Estimated by a model fitted to DFT

At the ML-estimated HSE06 level, Ru_i with charge +1 in CdTe (zinc-blende) shows a migration barrier of 0.71 eV.

According to ML-predicted r2SCAN, interstitially diffusing S, q = 0 in ZnSe (zinc-blende) has a migration barrier of 0.65 eV.

According to ML-r2SCAN, Al interstitial with charge +1 in GeO2 (P42/mnm) (rutile) has a kinetic barrier to long-range diffusion of 1.28 eV.

At the surrogate r2SCAN level, the 0 state of S_i in YF3 (Pnma) (orthorhombic) shows an energy barrier for diffusion (excluding formation) of 0.6 eV.

At the ML-predicted r2SCAN level, interstitial Si diffusion in AlAs (F-43m) (zinc-blende, charge +2) shows a migration barrier of 1.23 eV.

According to ML-estimated r2SCAN, Mg_Si–V_Si pair in TiSi2 (Fddd) (C54) has a rate-limiting migration barrier of 1.17 eV.

At the estimated HSE06 level, F in interstitial configuration, q = -1 in Sc2O3 (Ia-3) (bixbyite) shows an energy barrier for diffusion (excluding formation) of 1.54 eV.

At the surrogate r2SCAN level, C_int^+2 in α-quartz SiO2 shows a long-range migration barrier of 1.62 eV.

According to ML-r2SCAN, Ta-site I with an adjacent Ta vacancy in TaC (Fm-3m) (rock-salt) has a migration barrier of 4.72 eV.

At the ML-predicted r2SCAN level, the As interstitial in the -1 charge state in bulk 2H-WS2 shows a rate-limiting migration barrier of 0.99 eV.

According to ML-predicted HSE06, Sb on interstitial sites in charge state +1 in LiTaO3 (rhombohedral) has a kinetic barrier to long-range diffusion of 1.12 eV.

According to estimated r2SCAN, the interstitial Cu atom with charge -1 in SiC (4H) has a migration barrier of 1.5 eV.

According to ML-predicted HSE06, C_Te + V_Te complex with charge +2 in zinc-blende ZnTe has a migration energy of 1.66 eV.

According to ML-HSE06, vacancy-mediated I diffusion in SnO (P4/nmm) (tetragonal, on O's site, paired with a vacancy of O, charge +3) has a migration energy of 1.74 eV.

According to ML-estimated r2SCAN, Co(i) carrying total charge +1 in SiGe, ordered as zinc blende (the real alloy is random) has a diffusion barrier of 0.57 eV.

At the ML-estimated r2SCAN level, As on the Co site paired with a Co vacancy in hcp Co shows a migration barrier of 0.79 eV.